RbGe3NbO9 [P-6c2] was studied in ML-DFT (r2SCAN), where its energy offset between the first and second valence bands equals 0.002 eV.
Within ML-r2SCAN+rVV10, AgSnH16C18F4 [P-1] is found to have an energy offset between the first and second valence bands of 0.502 eV.
Within ML-DFT (r2SCAN), BaRaThAg2S5 [P-1] is found to have an energy offset between the first and second valence bands of 0.188 eV.
Within ML-DFT (r2SCAN), LiHg2Sb2F12 [P-1, triclinic] is found to have an energy offset between the first and second valence bands of 1.474 eV.
BaSr2Mg6N6 [P-31m, trigonal] was studied in ML-r2SCAN+rVV10, where its energy offset between the first and second valence bands equals 0.010 eV.
Within ML-r2SCAN+rVV10, KRb4Br5 [C2/m, monoclinic] is found to have an energy offset between the first and second valence bands of 0.001 eV.
NaSbSe2 [R-3m] was studied in ML-DFT (r2SCAN), where its energy offset between the first and second valence bands equals 1.036 eV.
Li8GeO6 [R-3, rhombohedral] was studied in ML-DFT (r2SCAN), where its energy offset between the first and second valence bands equals 0.011 eV.
Ca2CdBiSb [Cmc21, orthorhombic] was studied in ML-r2SCAN+rVV10, where its energy offset between the first and second valence bands equals 0.092 eV.
BaMgBe2(BO3)2F2 [P-3] was studied in ML-DFT (r2SCAN), where its energy offset between the first and second valence bands equals 0.002 eV.
RbCuSe4 [C2/c, monoclinic] was studied in ML-r2SCAN+rVV10, where its energy offset between the first and second valence bands equals 0.043 eV.
Within ML-DFT (r2SCAN), SbO(AsO4) [Fddd, orthorhombic] is found to have an energy offset between the first and second valence bands of 0.004 eV.
Nb3SBr3Cl4 [P3m1] was studied in ML-r2SCAN+rVV10, where its energy offset between the first and second valence bands equals 0.002 eV.
BiWO4Cl [C2/m, monoclinic] was studied in ML-DFT (r2SCAN), where its energy offset between the first and second valence bands equals 0.157 eV.
Ba3BiAs [P21/c, monoclinic] was studied in ML-r2SCAN+rVV10, where its energy offset between the first and second valence bands equals 0.002 eV.
Within ML-DFT (r2SCAN), CsSbF6 [R-3] is found to have an energy offset between the first and second valence bands of 0.000 eV.
H2C13N6 [P1] was studied in ML-r2SCAN+rVV10, where its energy offset between the first and second valence bands equals 0.568 eV.
Within ML-r2SCAN+rVV10, Ra2LaInSe5 [P-1, triclinic] is found to have an energy offset between the first and second valence bands of 0.015 eV.
C8H18Cl4N2O4Mo [P21/c] was studied in ML-r2SCAN+rVV10, where its energy offset between the first and second valence bands equals 0.001 eV.
Ba6N3H2Cl [P-3m1] was studied in ML-DFT (r2SCAN), where its energy offset between the first and second valence bands equals 0.005 eV.
Sr2BiMnS5 [Cmc21] was studied in ML-r2SCAN+rVV10, where its energy offset between the first and second valence bands equals 0.013 eV.
Within ML-r2SCAN+rVV10, Si10H8Br2CdN2 [Pban] is found to have an energy offset between the first and second valence bands of 0.001 eV.
Within ML-r2SCAN+rVV10, LuBr2NO9 [P321] is found to have an energy offset between the first and second valence bands of 0.000 eV.
Within ML-r2SCAN+rVV10, Fr2LiTaS4 [Fddd, orthorhombic] is found to have an energy offset between the first and second valence bands of 0.002 eV.
ZnTiSb2O6 [Pm, monoclinic] was studied in ML-DFT (r2SCAN), where its energy offset between the first and second valence bands equals 0.168 eV.
arsenic triacetate [R3c, rhombohedral] was studied in ML-r2SCAN+rVV10, where its energy offset between the first and second valence bands equals 0.000 eV.
BaMgSe2 [P42/m, tetragonal] was studied in ML-r2SCAN+rVV10, where its energy offset between the first and second valence bands equals 0.022 eV.
C12H14N2O4Ca [P2] was studied in ML-r2SCAN+rVV10, where its energy offset between the first and second valence bands equals 0.005 eV.
Within ML-DFT (r2SCAN), BaBe2(PO4)2 [P-3m1] is found to have an energy offset between the first and second valence bands of 0.031 eV.
Si10H10Mg3 [P2/m] was studied in ML-r2SCAN+rVV10, where its energy offset between the first and second valence bands equals 0.026 eV.
Within ML-r2SCAN+rVV10, Ag2LiTaSe4 [P-42m] is found to have an energy offset between the first and second valence bands of 0.050 eV.
Within ML-r2SCAN+rVV10, TiSi2N4 [Pnma, orthorhombic] is found to have an energy offset between the first and second valence bands of 0.042 eV.